ML-r2SCAN+rVV10 predicts that a cubic MgS(100)/tetragonal Ga₂AsP(100) [zincblende (110)] stack, coincidence cell 2 (remark: this method failed a lab check) has a work of separation of 0.5 J/m².
ML-r2SCAN+rVV10 predicts that Fm-3m Ag(111) on R-3 Ba2BiSbO6(10-14) (remark: this method failed a lab check) has a work of separation of 0.8 J/m².